These calculated values have been blurred a little, so none is exact.

For the binding energy Eb for (N_O–W_Hf) (q = +7) from N_O (q = +5) + W_Hf (q = +2) (> 0 is attractive) of a pair made of a tungsten-on-hafnium substitution and a nitrogen-on-oxygen substitution (W_Hf–N_O) in ZrHfO4 (Pc, monoclinic, alloy in an ordered configuration) (remark: the host may rearrange around N_O–W_Hf(+7); N_O–W_Hf(+7) may not be converged; the host may rearrange around N_O(+5); N_O(+5) may not be converged; a level of N_O–W_Hf may be missing), approximate r2SCAN meta-GGA yields about -0.78 eV.
For a pair made of a nitrogen-on-oxygen substitution and an indium-on-hafnium substitution (N_O–In_Hf) in monoclinic HfO2 (P2_1/c, monoclinic), the binding energy Eb for neutral defects (> 0 is attractive) expected from approximate HSE06 hybrid DFT is 1.60 eV.
With exchange and correlation described by approximate r2SCAN meta-GGA, the per-defect segregation energy for a Σ9(114) grain boundary in Mo with C in hole 2 is about -2.2 eV.
[approximate r²SCAN+rVV10 with HSE06 band edges] The valence band offset of the bottom layer with respect to the top layer for GaSe on HfNBr (remark: this method failed a lab check: barrier for holes) is -0.85 eV.
For Zn in place of Ge or Si at the interface of Ge on Si(001) (1.69×10¹⁴ per cm²), approximate HSE06 hybrid DFT gives the segregation energy from bulk Ge as 0.14 eV.
The approximate HSE06 hybrid DFT functional places the binding energy Eb for neutral defects (> 0 is attractive) for N on C's site next to a vacancy of Si in 4H-SiC (P63mc) (remark: N_C–v_Si can rearrange into a lower defect; v_Si can rearrange into a lower defect) at about 3.56 eV.
In this work, the binding energy Eb for neutral defects (> 0 is attractive) for a pair made of interstitial gallium and a cadmium-on-gallium substitution (Ga_i–Cd_Ga) in α-GaN at the approximate HSE06 hybrid DFT level is about 3.61 eV.
In approximate r²SCAN+rVV10 with HSE06 band edges, the conduction band offset of the film with respect to the substrate associated with Cmcm InPO4(011) on Cmc21 K2S3(010) is 0.1 eV.
Property: ΔE_seg (bulk reference); system: Se for Si in plane 2 (site 1, with 3 Ge and 1 Si as neighbours) at a contact of amorphous Ti0.50(Si,Ge)0.50 on Si0.5Ge0.5, wide sample 1; approximate r²SCAN (VASP, relaxed) value: about -1.68 eV.
Q: What is the approximate HSE06 hybrid DFT binding energy Eb for neutral defects (> 0 is attractive) for a pair made of substitutional selenium and substitutional antimony (Se_Si–Sb_Si) in diamond cubic Si (Fd-3m, cubic)? A: about 0.6 eV.
In approximate r²SCAN+rVV10 with HSE06 band edges, the valence band offset of the bottom layer with respect to the top layer associated with the 2D heterostructure SnS2/WTeS (remark: this method failed a lab check: barrier for holes) is 1.44 eV.
The approximate HSE06 hybrid DFT result for the barrier to long-range migration in three dimensions of F migration by the interstitial mechanism in BeO (P63mc, wurtzite, charge +1) (remark: At the highest saddle the closed shell isn't the lowest electronic state) is about 3.22 eV.
[approximate HSE06 hybrid DFT] The metastable (3+/2+) CTL below the CBM for Cl on O's site next to Nb on Zr's site in monoclinic ZrO2 (P21/c) is about 5.26 eV.
